Q: What does ML-r²SCAN give for an isolated Ru impurity in tin (space group I4$_{1}$/amd)?
A: The solution enthalpy referenced to the pure solute element is 1.0 eV.